1. triclinic IrVF$_6$ in P$\bar{1}$, No. 2: ML-r2SCAN+U and HSE06 static ε$_r$ 5.92
2. B2S3 in I41md: ML-r2SCAN and r2SCAN+rVV10 static ε$_r$ 6.29
3. orthorhombic Cu$_2$Si$_2$O$_5$ in Aea2, No. 41: ML-r2SCAN+U and HSE06 static ε$_r$ 4.85
4. monoclinic Bi$_2$(SO$_3$)$_2$(SO$_4$) in C2/c, No. 15: ML-r2SCANh static ε$_r$ 17.8
5. monoclinic KC$_2$N$_7$O$_6$ in P2/c, No. 13: ML-r2SCAN static ε$_r$ 4.40
6. orthorhombic Ag$_2$CdSiTe$_2$S$_2$ in Fmm2, No. 42: ML-r2SCAN and r2SCAN+rVV10 static ε$_r$ 10.9
7. rhombohedral Ca$_2$NI in R$\bar{3}$m, No. 166: ML-r2SCAN and r2SCAN+rVV10 static ε$_r$ 12.9
8. Y16NiW7O48 in P1: ML-r2SCANh static ε$_r$ 19.1
9. Ba2ScWO6 in C2/m: ML-r2SCAN+U and HSE06 static ε$_r$ 29.5
10. tetragonal CuAlTe$_2$ in I$\bar{4}$2d, No. 122: ML-r2SCAN and r2SCAN+rVV10 static ε$_r$ 9.9
11. monoclinic Cu$_2$Ti$_3$O$_8$ in C2/m, No. 12: ML-r2SCAN static ε$_r$ 50.3
12. Sr3CrN4 in C2/c: ML-r2SCAN static ε$_r$ 15.4
13. triclinic Ag$_2$BeGeS$_4$ in P$\bar{1}$, No. 2: ML-r2SCAN static ε$_r$ 9.2
14. rhombohedral Mg$_2$MnHfO$_6$ in R3, No. 146: ML-r2SCAN+U static ε$_r$ 16.7
15. triclinic CWO$_5$ in P$\bar{1}$, No. 2: ML-HSE06 static ε$_r$ 13.7
16. orthorhombic Zn$_2$TiO$_4$ in Cmmm, No. 65: ML-r2SCAN static ε$_r$ 43.6
17. Ag2ScSbO5 in I4/mmm: ML-r2SCAN and r2SCAN+rVV10 static ε$_r$ 17.4
18. monoclinic SnSiS$_3$ in P2$_1$/c, No. 14: ML-r2SCAN and r2SCAN+rVV10 static ε$_r$ 19.0
19. cubic Sr$_7$CdO$_8$ in Fm$\bar{3}$m, No. 225: ML-r2SCAN static ε$_r$ 19.6
20. tetragonal Ba$_3$Ge$_2$O$_7$ in I4/mmm, No. 139: ML-r2SCANh static ε$_r$ 20.2
21. Ta2Mo4O17 in P-1: ML-r2SCAN static ε$_r$ 31.7
22. K3As in P63/mmc: ML-r2SCAN and r2SCAN+rVV10 static ε$_r$ 11.7
23. Ca2TiB2O7 in P-421m: ML-r2SCAN static ε$_r$ 11.7
24. cubic Mg$_3$MnSe$_4$ in P$\bar{4}$3m, No. 215: ML-r2SCAN and r2SCAN+rVV10 static ε$_r$ 6.9